It is known that NaGaSi₃Se₈ has an ML-estimated band gap of 2.83 electron volts.

It is known that RbSmZnTe₃ has an ML-estimated band gap of 1.47 electron volts.